Surrogate-model predictions

At the surrogate r2SCAN+rVV10 level, P6422 TaSi2(10-11) on P6/mmm VB2(10-11) shows a work of separation of 3 J/m².

At the surrogate r2SCAN+rVV10 level, zirconium dihydride (101) [I4/mmm]/scandium trialuminide (110) [Pm-3m] shows a work of separation of 2.07 J/m².

According to surrogate r2SCAN+rVV10, ZrRu(100) [Pm-3m]/triiron silicide (110) [Fm-3m] has a work of separation of 4.42 J/m².

According to surrogate r2SCAN+rVV10, YPt3(100) [Pm-3m]/RbLaSe2(10-14) [R-3m] (remark: this method failed a lab check: work of separation) has a work of separation of 1.4 J/m².

According to surrogate r2SCAN+rVV10, copper(111) deposited on titanium disilicide (111) (C54 type) (remark: this method has passed no lab check, and failed one on pairs that react) has a work of separation of 2.81 J/m².

According to surrogate r2SCAN+rVV10, copper(110) [Fm-3m]/palladium monotelluride (0001) [P63/mmc] has a work of separation of 2.83 J/m².

At the surrogate r2SCAN+rVV10 level, iron(II,III) oxide (111) [Fd-3m]/calcium orthostannate (010) [Pbam] (remark: this method failed a lab check: work of separation) shows a work of separation of 1.88 J/m².

At the surrogate r2SCAN+rVV10 level, Fm-3m Pt(100) on I4/mcm BaTe2(112) (remark: this method failed a lab check: work of separation) shows a work of separation of 2.2 J/m².

According to surrogate r2SCAN+rVV10, barium triselenide (001) [P-421m]/strontium tungstate (001) [I41/a] has a work of separation of 0.48 J/m².

According to surrogate r2SCAN+rVV10, scandium monoselenide (100) [Fm-3m]/cobalt monogermanide (001) [C2/m] has a work of separation of 2.57 J/m².

According to surrogate r2SCAN+rVV10, Pd(111) on ZrN(001) (rock salt structure) (remark: this method has passed no lab check, and failed one on pairs that react) has a work of separation of 3.63 J/m².

At the surrogate r2SCAN+rVV10 level, Cmmm Nb5B6(010) on I41/a CaWO4(001) (remark: this method failed a lab check: work of separation) shows a work of separation of 1.85 J/m².

According to surrogate r2SCAN+rVV10, P21/c Co2Al9(001) on P21/m MoTe2(001) has a work of separation of 0.81 J/m².

According to surrogate r2SCAN+rVV10, P42/mnm MnF2(101) on R-3c CaCO3(0001) has a work of separation of 0.85 J/m².

According to surrogate r2SCAN+rVV10, tantalum diboride (10-11) [P6/mmm]/Co2FeAl(100) [Fm-3m] has a work of separation of 4.56 J/m².

At the surrogate r2SCAN+rVV10 level, CuScS2(11-20) [P3m1]/titanium nickel tin (110) [F-43m] shows a work of separation of 1.68 J/m².